A machine-learned model estimated all of the following values to approximate the stated functional; they are not calculations or measurements. Some random noise has been added.

Q: What is the surrogate hybrid DFT (HSE06) complex binding energy (neutral pair from neutral constituents, positive means attraction) for Co on Ge's site next to Mg on Ge's site in zinc-blende SiGe (F-43m, an ordered alloy)? A: 0.56 eV.
With surrogate hybrid DFT (HSE06), the binding energy Eb (neutral defects, positive = bound) for Pd on Ge's site next to interstitial Co in zinc-blende SiGe (F-43m, an ordered alloy) is 1.5 eV.
For the Ni_Si–P_Si complex in silicon-I, the surrogate hybrid DFT (HSE06) pair binding energy (> 0 is attractive) for neutral defects is 1.5 eV.
In surrogate hybrid DFT (HSE06), the binding energy (positive if they attract) (between neutral defects) associated with B on Si's site next to Ni on Ge's site in zinc-blende SiGe (F-43m, an ordered alloy) is -0.3 eV.
For a system consisting of La replacing Ge next to Al at an interstitial site in zinc-blende Si₀.₅Ge₀.₅ (F-43m, alloy in an ordered configuration), the surrogate hybrid DFT (HSE06) E_bind for neutral defects (energy cost of separating the pair) is about 2.73 eV.
The surrogate hybrid DFT (HSE06) binding energy (energy cost of separating the pair) for neutral pair from neutral constituents for the complex formed by a substitutional antimony impurity and interstitial zinc in Si is about -0.02 eV.
The surrogate hybrid DFT (HSE06) value of the trap binding energy (last interstitial only, all species neutral, positive if trapped) for an interstitial Ta atom bound to the Al3V cluster in Si-I is 2.2 eV.
The surrogate hybrid DFT (HSE06) complex binding energy (energy released on pairing) for neutral defects for Al_Ge–Pt_Ge in diamond-cubic germanium is 0.4 eV.
In the case of a complex of an Al substitutional and a Hf substitutional in Si-I, the binding energy for neutral pair from neutral constituents (energy cost of separating the pair) from surrogate hybrid DFT (HSE06) is 0.6 eV.
Note that the surrogate hybrid DFT (HSE06) stepwise interstitial binding energy for the Zr interstitial trapped by the InV cluster in diamond-cubic Ge (Fd-3m) (remark: all defects neutral) is about 2.4 eV.
Entry for the Au_Si–Sc_Si center in diamond cubic Si (Fd-3m, No. 227): surrogate hybrid DFT (HSE06) binding energy (positive if they attract) (between neutral defects) = 1.7 eV.
For an extra Zr atom between lattice sites added to a cluster of one Zn substituted next to a vacancy in diamond-cubic Ge (Fd-3m) (remark: all defects neutral), the interstitial-to-cluster binding energy at the surrogate hybrid DFT (HSE06) level of theory is 2.9 eV.
Q: What is the surrogate hybrid DFT (HSE06) neutral-interstitial binding energy for an interstitial Sc atom held at the AsV complex in diamond cubic elemental silicon (Fd-3m)? A: 3.4 eV.
The value we adopt for the surrogate hybrid DFT (HSE06) Eb (neutral pair from neutral constituents, > 0 is attractive) of interstitial Nb next to interstitial Ni in diamond-cubic Ge (Fd-3m) is 0.95 eV.
Property: binding energy (neutral pair from neutral constituents, energy cost of separating the pair); system: Al at the Si position paired with an interstitial C atom in zinc-blende GeSi (an ordered alloy); surrogate hybrid DFT (HSE06) value: about 0.94 eV.
